{"formula": "BeMgBaTe3", "sg": "P312", "xc": "ML-HSE06", "electronic permittivity": 6.53}
{"formula": "TaSb7Se13", "sg": "R3m", "xc": "ML-r²SCAN", "electronic permittivity by r2SCAN": 18.5}
{"formula": "TiGa5Y3O14", "sg": "P321", "xc": "ML-HSE06", "electronic permittivity": 3.70}
{"formula": "ZnCd2Se3", "sg": "P3m1", "xc": "ML-HSE06", "electronic permittivity": 6.08}
{"formula": "Cd2SrP2", "sg": "P-3m1", "xc": "ML-HSE06", "electronic permittivity": 9.2}
{"formula": "HgMg2S3", "sg": "Fdd2", "xc": "ML-r²SCAN and r²SCAN+rVV10", "electronic permittivity": 4.87}
{"formula": "YLu3Be4P4O4", "sg": "Pmmn", "xc": "ML-r²SCAN", "electronic permittivity by r2SCAN": 7.59}
{"formula": "Y2AtBr2", "sg": "C2/m", "xc": "ML-HSE06", "electronic permittivity": 6.54}
{"formula": "InClF2", "sg": "P42/mnm", "xc": "ML-r²SCAN", "electronic permittivity by r2SCAN": 2.66}
{"formula": "LiCaBF6", "sg": "Cccm", "xc": "ML-r²SCAN", "electronic permittivity": 1.94}
{"formula": "Ag6Cu3Zn2Se3O17", "sg": "P-1", "xc": "ML-HSE06, on the structure from r²SCAN", "electronic permittivity in HSE06": 4.05}
{"formula": "Ta3LaO9", "sg": "Pnma", "xc": "ML-HSE06", "electronic permittivity": 4.76}
{"formula": "LaTa2NbO9", "sg": "R-3m", "xc": "ML-HSE06", "electronic permittivity": 4.64}
{"formula": "CeLa3O8", "sg": "C2/c", "xc": "ML-HSE06", "electronic permittivity": 4.45}
{"formula": "strontium dichromate", "sg": "P42/nmc", "xc": "ML-r²SCAN", "electronic permittivity": 3.05}
{"formula": "Zn15SrS16", "sg": "P3m1", "xc": "ML-HSE06", "electronic permittivity": 5.13}
{"formula": "Be2CdTe3", "sg": "P-3", "xc": "ML-r²SCAN", "electronic permittivity by r2SCAN": 7.18}
{"formula": "ZrBa3O5", "sg": "C2/m", "xc": "ML-r²SCAN", "electronic permittivity": 4.04}
{"formula": "IF4", "sg": "Fdd2", "xc": "ML-HSE06", "electronic permittivity": 2.58}
{"formula": "Ga2Mo3O12", "sg": "P21/c", "xc": "ML-r²SCAN+U and HSE06", "electronic permittivity": 3.23}
{"formula": "AgS2", "sg": "Cc", "xc": "ML-r²SCAN", "electronic permittivity by r2SCAN": 7.58}
{"formula": "SnLiSeS", "sg": "P-1", "xc": "ML-r²SCAN", "electronic permittivity by r2SCAN": 6.35}
{"formula": "TiGaNaGeO6", "sg": "Cm", "xc": "ML-r²SCAN", "electronic permittivity": 3.82}
{"formula": "cadmium metaphosphate", "sg": "P-31m", "xc": "ML-r²SCAN", "electronic permittivity": 3.28}